## a-Nb₂O₅-HfO₂ (34.2 mol% Nb₂O₅, balance HfO₂)
ML-r²SCAN+rVV10 results
remark: a learned potential made the glass
mass per unit volume: 6.55 g cm⁻³

## PuTl$_7$ in No. 225
ML-r2SCAN results
G-modulus: 9.6 GPa

## La2MgIrO6 in P21/c
ML-PBEsol+U results
ε$_∞$: 6.80

## Pm-3m LaCd(110) on R-3c Ga2O3(10-11)
ML-r²SCAN+rVV10 with HSE06 band edges results
remark: this method failed a lab check
barrier height Φ$_{Bn}$: 0.23 eV

## RbBF4 in Pnma, Rb migration by the vacancy mechanism, charge: 1, path: the easiest
ML-HSE06 on a learned potential's paths results
E$_{mig}$: 0.61 eV

## Ca2CoH5 in P4/nmm, (100) surface, from the bulk band edges
ML-r2SCAN results
IP: 3.06 eV

## BaCuNd$_2$S$_4$ in No. 63
ML-r²SCAN+rVV10 results
remark: 4f levels left out
estimated band gap: 0.00 eV

## BiIn$_3$Na$_4$O$_{32}$Se$_8$ in No. 12, (31$\bar{1}$) surface plane
ML-r2SCAN results
surface energy: 0.36 J m⁻²